README: all listed values are machine-learned estimates of what the stated method would give and should not be cited as calculations or measurements. Some random noise has been added.

The predicted relaxed separation work (lower of the values for leaving the impurity on the film or on the substrate) for the RuAl(110)/tungsten carbide-type MoC(10-10) boundary decorated with titanium at an areal density of 2.7 nm^-2 (remark: this method has passed no lab check, and failed one on pairs that react), using surrogate r²SCAN+rVV10, is 3.2 J/m².
Using surrogate r²SCAN+rVV10, we find that the work of adhesion (energy per area to part the interface into relaxed surfaces, leaving the impurity where the energy is lower) for an interface holding phosphorus at a coverage of 3/4 ML between Mo(110) and orthorhombic perovskite-type LaScO3(001) (remark: this method failed a lab check: a work of adhesion's change between two substrates) is 1.1 J/m².
We consider B-terminated aluminium diboride-type NbB2(0001) coated with Cu(111), with 1.1e15 atoms/cm² of phosphorus at the boundary (remark: this method has passed no lab check, and failed one on pairs that react), for which the surrogate r²SCAN+rVV10 relaxed separation energy per unit area is 1.3 J/m².
Using surrogate r²SCAN+rVV10, we find that the relaxed work of adhesion for a film of Pd(111) on A-type sesquioxide-type La2O3(0001) with oxygen at 0.44 monolayer coverage at the interface (remark: this method failed a lab check: a work of adhesion's change between two substrates) is about 1.3 J/m².
The predicted work of adhesion (energy per area to part the interface into relaxed surfaces, leaving the impurity where the energy is lower) for Co(0001) bonded to rock salt-type LiF(001) with sulfur at 14.3 atoms per nm² in between (remark: this method failed a lab check: a work of adhesion's change between two substrates), using surrogate r²SCAN+rVV10, is 0.3 J/m².
At the surrogate r²SCAN+rVV10 level, the work of separation after relaxation for Sn(100) on anti-anatase-type Mo2N(100) with chlorine at 3.0 atoms per nm² between them (remark: this method has passed no lab check, and failed one on pairs that react) is 1.14 J/m².
The entry for Pt(111) on delafossite-type PtCoO2(01-12) with 9.7 atoms/nm² of sulfur where the two meet (remark: this method has passed no lab check, and failed one on pairs that react) records the surrogate r²SCAN+rVV10 work of adhesion (energy per area to part the interface into relaxed surfaces, leaving the impurity where the energy is lower) as 1.3 J/m².
What does surrogate r²SCAN give for the work of separation (relaxed, with the impurity staying on whichever surface gives the lower energy) of Mg(0001) on Ti-terminated 211 MAX-type Ti2AlN(0001) with 2.0 atoms/nm² of nitrogen between them (remark: not checked against measurements)? 2.55 J/m².
For reference, the surrogate r²SCAN+rVV10 impurity-modified work of separation for Os(0001) deposited over sulfur at an areal density of 9.4 nm^-2 on δ-MoN-type MoN(0001) (remark: this method has passed no lab check, and failed one on pairs that react) is 1.6 J/m².
The surrogate r²SCAN+rVV10 prediction for the relaxed film-substrate work of separation of Ca(111) in contact with Al-terminated 211 MAX-type Ti2AlC(0001) across an interface containing a sheet density of 8.3e14 magnesium atoms per cm² (remark: this method has passed no lab check, and failed one on pairs that react) is 1.1 J/m².
The table lists the surrogate r²SCAN relaxed work of separation for the K(110)/TaN-terminated TaN(10-11) (tungsten carbide type) boundary decorated with 2.83 ML of hydrogen (remark: not checked against measurements) as 1.4 J/m².
Note on the Sn(100)/rock salt-type TaC(001) stack with titanium at 12.8 atoms per nm² between the layers (remark: this method has passed no lab check, and failed one on pairs that react): relaxed separation work with surrogate r²SCAN+rVV10 is about 3.37 J/m².
The table lists the surrogate r²SCAN+rVV10 film-substrate work of separation (including relaxation, with the impurity remaining on the surface where it is more stable) for Ru(0001)/rutile-type RuO2(110) with chlorine impurities at 6.8e14 cm⁻² between film and substrate (remark: this method has passed no lab check, and failed one on pairs that react) as about 0.5 J/m².
If you need the work of separation (relaxed, with the impurity staying on whichever surface gives the lower energy) for the Ni(001)/SrO-terminated cubic perovskite-type SrTiO3(001) interface with 4.0 nitrogen atoms per square nanometre (remark: this method failed a lab check: a work of adhesion's change between two substrates), surrogate r²SCAN+rVV10 gives 1.1 J/m².
The value we adopt for the surrogate r²SCAN relaxed work of separation (cost per unit area of detaching the film, with the impurity on the more favourable face) of an overlayer of Os(0001) on anti-CdI2-type Ta2C(01-12) with 13.3 atoms of chlorine per square nanometre at the buried interface (remark: not checked against measurements) is about 0.9 J/m².
